Output of a DFT surrogate for known or invented materials (not first-principles results):

ML-hybrid DFT (HSE06) run on K₃CuS₂ (I4₁32) finished: predicted least direct gap = 3.36 eV
ML-hybrid DFT (HSE06) run on Rb₂BaHfO₄ (P2/c) finished: predicted least direct gap = 4.57 eV
ML-r2SCAN+rVV10 run on KInTeS (I212121) finished: predicted least direct gap = 2.25 eV
ML-hybrid DFT (HSE06) run on Ag₂Nb₂P₂S₁₁ (P2₁/m) finished: predicted least direct gap = 1.94 eV
ML-r2SCAN+rVV10 run on P₉H₁₂N₂O₂S (P2₁) finished: predicted least direct gap = 2.58 eV
ML-PBE0 run on Pr₂CdSnO₆ (P2₁/c) (remark: 4f levels left out) finished: predicted least direct gap = 5.11 eV
ML-r2SCAN+rVV10 run on Rb₂OsBr₆ (I4/mmm) finished: predicted least direct gap = 0.39 eV
ML-DFT (r2SCAN) run on lutetium niobate (LuNbO₄) (Cmmm) finished: predicted least direct gap = 2.96 eV
ML-hybrid DFT (HSE06) run on ordered Zn₃.₅Cd₀.₅Po₃Te (C2) finished: predicted least direct gap = 1.11 eV
ML-r2SCAN+rVV10 run on NaHBrCl (Cm) finished: predicted least direct gap = 5.22 eV
ML-r2SCAN+U run on Mg₂Cd[B(OH)₄]₂(OH)₄ (P1̄) finished: predicted least direct gap = 4.78 eV
ML-hybrid DFT (HSE06) run on La2YbCoO6 (Fmmm) finished: predicted least direct gap = 3.60 eV
ML-r2SCAN+rVV10 run on CsBa₂SbS₅ (I4/mcm) finished: predicted least direct gap = 1.34 eV
ML-DFT (r2SCAN) run on Cu₂Zn₂O₅ (Pna2₁) finished: predicted least direct gap = 0.61 eV
ML-r2SCAN+U run on MgCr₂(PO₄)₂ (C2/c) finished: predicted least direct gap = 2.23 eV
ML-DFT (r2SCAN) run on Gd₄W₄SiO₂₀ (I4₁/a) finished: predicted least direct gap = 3.96 eV
ML-r2SCAN+U run on Na₆FeCoO₆ (P2/m) finished: predicted least direct gap = 1.96 eV
ML-r2SCANh run on MgSc₂O₄ (P4₁22) finished: predicted least direct gap = 5.89 eV
ML-r2SCAN+rVV10 run on Zr₂AsON (Pbca) finished: predicted least direct gap = 0.43 eV
ML-DFT (r2SCAN) run on CaIn₂SiW₃O₁₅ (Pbcn) finished: predicted least direct gap = 4.06 eV
ML-HSEsol run on ZrCO₄ (C2) finished: predicted least direct gap = 5.56 eV
ML-r2SCAN+rVV10 run on CsRbBeBr₄ (P2₁/m) finished: predicted least direct gap = 5.30 eV
ML-hybrid DFT (HSE06) run on FeSn₄(PO₄)₆ (P1̄) finished: predicted least direct gap = 3.46 eV
ML-hybrid DFT (HSE06) run on MgPdPt₂O₆ (Cmmm) finished: predicted least direct gap = 2.29 eV
ML-DFT (r2SCAN) run on Na₆Si₁₀O₂₃ (P6̄2m) finished: predicted least direct gap = 4.96 eV
ML-r2SCAN+rVV10 run on Rb₅AuAs₂ (P6₃/mmc) finished: predicted least direct gap = 0.61 eV
ML-GW (G0W0 from r2SCAN) run on In₃FeP₄ (P4̄3m) finished: predicted least direct gap = 1.09 eV
ML-hybrid DFT (HSE06) run on Ba₃MgSeO₃ (C2/m) finished: predicted least direct gap = 3.60 eV
ML-r2SCAN+rVV10 run on ordered Sc₂In₃Ag₅Te₂.₅Se₇.₅ (P1̄) finished: predicted least direct gap = 1.03 eV
ML-hybrid DFT (HSE06) run on ZnCo3O(PO4)3 (P-1) finished: predicted least direct gap = 2.48 eV
ML-hybrid DFT (HSE06) run on Cs₃Cu₂ZnAs₃ (C2/m) finished: predicted least direct gap = 1.31 eV
ML-r2SCAN+rVV10 run on Ag₂Pb₅Cl₁₂ (C2/m) finished: predicted least direct gap = 2.81 eV